Predictions of a model fitted to DFT:

According to ML-PBEsol+SOC, La5Mg in R32 has a room-temperature resistivity of 150 μΩ cm.

At the ML-r²SCAN level, Ti$_{12}$V$_7$CrN$_{16}$ in C2/m, no. 12 shows a room-temperature resistivity of 65 μΩ cm.

According to ML-r²SCAN, ErCo12B6 in R-3m has a room-temperature resistivity of 36.8 μΩ cm.

According to ML-r²SCAN, W$_3$Mg in P6$_3$/mmc, no. 194 has a room-temperature resistivity of 23.6 μΩ cm.

According to ML-r²SCAN, BaNi$_2$Si$_2$ in I4/mmm, no. 139 has a room-temperature resistivity of 31.3 μΩ cm.

At the ML-r²SCAN level, Sc$_6$SiS$_5$ in C2/m, no. 12 shows a room-temperature resistivity of 23.2 μΩ cm.

According to ML-GGA-PBEsol, Ca$_6$PtAs$_2$ in P-62m, no. 189 has a room-temperature resistivity of 96 μΩ cm.

At the ML-r²SCAN level, Ta$_4$WRu$_3$ in I4/mmm, no. 139 shows a room-temperature resistivity of 32.8 μΩ cm.

At the ML-r²SCAN level, Sr5Li9Hf10Al15Ag6 in P21/m shows a room-temperature resistivity of 87 μΩ cm.

At the ML-r²SCAN level, TiMo4B6 in Cmmm shows a room-temperature resistivity of 22.6 μΩ cm.

According to ML-PBEsol+SOC, Zr$_6$Ga$_2$N in Fm-3m, no. 225 has a room-temperature resistivity of 174 μΩ cm.

At the ML-GGA-PBEsol level, AuCo$_3$ in Fm-3m, no. 225 shows a room-temperature resistivity of 5.1 μΩ cm.

According to ML-r²SCAN, Ba$_3$AuZrGe$_2$ in Imm2, no. 44 has a room-temperature resistivity of 185 μΩ cm.

At the ML-PBEsol+SOC level, SrCu4Cd2 in I4/mmm shows a room-temperature resistivity of 12.7 μΩ cm.

At the ML-r²SCAN level, Li$_2$HfAgBi in P6$_3$/m, no. 176 shows a room-temperature resistivity of 58 μΩ cm.

At the ML-r²SCAN level, NaRhBi in I4/mmm shows a room-temperature resistivity of 39.4 μΩ cm.

According to ML-r²SCAN, LaIn$_3$ in Pm-3m, no. 221 has a room-temperature resistivity of 18.1 μΩ cm.

According to ML-r²SCAN, ScNi$_3$Al$_9$ in R32, no. 155 has a room-temperature resistivity of 11.5 μΩ cm.

At the ML-r²SCAN level, ScAl$_2$ in Fmmm, no. 69 shows a room-temperature resistivity of 17.5 μΩ cm.

According to ML-GGA-PBEsol, YSc$_2$Ge$_2$ in I4/mmm, no. 139 has a room-temperature resistivity of 56 μΩ cm.

At the ML-r²SCAN level, Zr$_3$AlC in Pm-3m, no. 221 shows a room-temperature resistivity of 43.8 μΩ cm.

According to ML-PBEsol+SOC, LaRu4B4 in P42/n has a room-temperature resistivity of 158 μΩ cm.

According to ML-r²SCAN, LiSiPd$_6$Pt$_2$ in P-1, no. 2 has a room-temperature resistivity of 19.0 μΩ cm.

At the ML-GGA-PBEsol level, Cu$_6$Sr$_5$ in P2$_1$3, no. 198 shows a room-temperature resistivity of 44.8 μΩ cm.

At the ML-PBEsol+SOC level, MgCu2-type BaRh$_2$ shows a room-temperature resistivity of 93 μΩ cm.

According to ML-r²SCAN, Ti$_8$Hf$_4$N$_3$ in C2/m, no. 12 has a room-temperature resistivity of 89 μΩ cm.

At the ML-r²SCAN level, PdPtCuGe in F-43m shows a room-temperature resistivity of 16.5 μΩ cm.

At the ML-GGA-PBEsol level, ScZnFe$_3$Co$_3$Ni$_2$ in I-4m2, no. 119 shows a room-temperature resistivity of 12.6 μΩ cm.

At the ML-GGA-PBEsol level, VMnSi in P-62m, no. 189 shows a room-temperature resistivity of 140 μΩ cm.

According to ML-r²SCAN, LaRh3Ag2 in I-4m2 has a room-temperature resistivity of 41.3 μΩ cm.

According to ML-r²SCAN, Ti$_2$AlC in P-3m1, no. 164 has a room-temperature resistivity of 15.9 μΩ cm.

According to ML-GGA-PBEsol, Ga$_{14}$Fe$_8$NiIr in R-3m, no. 166 has a room-temperature resistivity of 76 μΩ cm.